formula	functional	shortest distance across [Å]
trigonal La2O3(01-11)/MgAl2O4(100) interface	ML-r2SCAN+rVV10	1.76
ZrB2(0001)/δ-NbN(100) interface	ML-r2SCAN+rVV10	2.25
I-42d CuBSe2(101) on Pna21 ZnGeN2(010)	ML-r2SCAN+rVV10	1.81
Ta(110)/MgAl2Se4(0001) interface, lattice match 2	ML-r2SCAN+rVV10	2.59
CoGe2(110)/Ag2O(100) interface	ML-r2SCAN+rVV10	1.79
NaBr(110)/CdP2(100) interface	ML-r2SCAN+rVV10	2.80
ZrB2(10-11)/KLuS2(10-14) interface	ML-r2SCAN+rVV10	2.15
P63/mmc Ti(10-10) on Fm-3m TbN(100)	ML-r2SCAN+rVV10	1.99
Zr5Ge3(0001)/Cu2MgSiSe4(110) interface	ML-r2SCAN+rVV10	2.50
ErMg(110)/Y2O3(110) interface	ML-r2SCAN+rVV10	2.10
Ti2GaN(10-10)/TiIr3(110) interface	ML-r2SCAN+rVV10	2.22
Rh(111)/Zn2SnO4(001) [spinel (100)] interface	ML-r2SCAN+rVV10	2.08
R-3m Ba3Nb2O8(01-12) on Cmc21 Zn2PN3(100)	ML-r2SCAN+rVV10	1.96
I4/mmm WSi2(110) on R-3m SrCN2(11-20), fit 2	ML-r2SCAN+rVV10	1.97
FePt(001)/trigonal SiO2(10-10) interface	ML-r2SCAN+rVV10	1.89
YInO3(10-10)/Li2O(111) interface	ML-r2SCAN+rVV10	1.87
Bi(01-12)/HfS2(0001) interface	ML-r2SCAN+rVV10	3.34
NaF(100)/CuGaSe2(110) interface	ML-r2SCAN+rVV10	1.97
Ta2N(0001)/Pd(111) interface	ML-r2SCAN+rVV10	2.51
P-4m2 InGaP2(100) [zincblende (110)] on P63mc CdSe(10-10)	ML-r2SCAN+rVV10	2.46
Au2O3(100)/BaZnOS(010) interface	ML-r2SCAN+rVV10	2.14
KH(100)/CeO2(111) interface	ML-r2SCAN+rVV10	2.63
Cu3Sn(100)/LiNbO2(0001) interface	ML-r2SCAN+rVV10	2.68
Cu3Sn(001)/ScGe2(010) interface	ML-r2SCAN+rVV10	2.47